Properties predicted by machine learning for possibly hypothetical materials

With ML-r2SCAN+rVV10, we obtain for CaNiGe (P21/m) a bare plasma frequency ω_pl of 3.35 eV.
Calculations on HfPtIn (R-3) with ML-r2SCAN, from the Fermi surface yield an average Drude plasma frequency of 1.87 eV.
With ML-DFT (r2SCAN), we obtain for Mn6IrPt5 (Pmmm) a bare plasma frequency ω_pl of 3.10 eV.
With ML-DFT (r2SCAN), we obtain for Ba4ZnAl3 (Pmm2) a bare plasma frequency ω_pl of 2.19 eV.
With ML-DFT (r2SCAN), we obtain for VCuZn6 (Cmcm) a bare plasma frequency ω_pl of 3.19 eV.
Calculations on HfTi2TaN (P4/mmm) with ML-DFT (r2SCAN) yield a bare plasma frequency ω_pl of 4.24 eV.
With ML-DFT (r2SCAN), we obtain for BaAg3AuCd (P-6m2) a bare plasma frequency ω_pl of 5.25 eV.
With ML-DFT (r2SCAN), we obtain for Y3Rh2Sn (P4/mmm) a bare plasma frequency ω_pl of 4.27 eV.
With ML-DFT (r2SCAN), we obtain for Zr16Al3Bi8C4N (P-3m1) a bare plasma frequency ω_pl of 2.65 eV.
Calculations on Ti3Tc2Ga (P4/mmm) with ML-DFT (r2SCAN) yield a bare plasma frequency ω_pl of 3.86 eV.
Calculations on AlIn2Fe3Ir6 (Pmm2) with ML-DFT (r2SCAN) yield a bare plasma frequency ω_pl of 3.86 eV.
With ML-DFT (r2SCAN), we obtain for Y12Co5Ga (Immm) a bare plasma frequency ω_pl of 1.37 eV.
With ML-DFT (r2SCAN), we obtain for SnPt2Al2 (I4/mmm) a bare plasma frequency ω_pl of 6.70 eV.
With ML-DFT (r2SCAN), we obtain for SrAl3AgSn6Bi5 (Pmm2) a bare plasma frequency ω_pl of 3.53 eV.
With ML-r2SCAN+rVV10, from the Fermi surface, we obtain for LiNi2Sb6Se12 (P2) an average Drude plasma frequency of 1.05 eV.
With ML-DFT (r2SCAN), we obtain for Al2Fe9Cu31Si2Pd12 (R3) a bare plasma frequency ω_pl of 3.33 eV.
Calculations on MgAgAs (F-43m) with ML-DFT (r2SCAN) yield a plasma energy ħω_p (r2SCAN) of 1.74 eV.
With ML-DFT (r2SCAN), we obtain for LaZr4ScSi4 (I-4) a bare plasma frequency ω_pl of 2.09 eV.
With ML-DFT (r2SCAN), we obtain for Ti5InAl4 (P4/mmm) a bare plasma frequency ω_pl of 3.87 eV.
Calculations on Cu7Ni5Sn7Pt13W (C2/m) with ML-DFT (r2SCAN) yield a bare plasma frequency ω_pl of 3.28 eV.
With ML-DFT (r2SCAN), we obtain for Fe2PbSi (I4/mcm) a bare plasma frequency ω_pl of 2.79 eV.
Calculations on Y4RhIrIn2 (P-6m2) with ML-DFT (r2SCAN) yield a bare plasma frequency ω_pl of 3.26 eV.
Calculations on TaNb2N2 (C2/c) with ML-DFT (r2SCAN) yield a plasma energy ħω_p (r2SCAN) of 4.14 eV.
Calculations on RaHf2P3 (P-3m1) with ML-DFT (r2SCAN) yield a bare plasma frequency ω_pl of 3.56 eV.
With ML-r2SCAN, from the Fermi surface, we obtain for Y4Ni4In (R3c) an average Drude plasma frequency of 2.48 eV.
Calculations on MnCoPd6 (P4/mmm) with ML-DFT (r2SCAN) yield a bare plasma frequency ω_pl of 5.42 eV.
Calculations on Mg7Ti6Al2Ga4Ag2 (P3) with ML-DFT (r2SCAN) yield a bare plasma frequency ω_pl of 2.09 eV.
With ML-DFT (r2SCAN), we obtain for ScAg13 (Fm-3c) a bare plasma frequency ω_pl of 5.04 eV.
Calculations on Y3Ga6Cu3Si4Ni2 (R-3m) with ML-DFT (r2SCAN) yield a bare plasma frequency ω_pl of 4.04 eV.
With ML-DFT (r2SCAN), we obtain for BaYPtAu (Amm2) a bare plasma frequency ω_pl of 3.83 eV.
Calculations on Sr4Hf3Ga2Fe2Co (I4mm) with ML-DFT (r2SCAN) yield a bare plasma frequency ω_pl of 2.20 eV.
Calculations on Ba18Ga7Sn7C2N12 (P4/nmm) with ML-r2SCAN+rVV10 yield a bare plasma frequency ω_pl of 1.79 eV.